Estimates from a network trained on simulations for real and hypothetical materials (not calculations)

[an ML model of a dielectric-dependent hybrid + SOC] CaZr0.5Ge0.5O3/K0.5Ag0.5NbO3 interface, pseudomorphic on Ba0.5Sr0.5TiO3(001) (remark: this method failed a lab check): ΔE_c (K0.5Ag0.5NbO3 relative to CaZr0.5Ge0.5O3) = -3.01 eV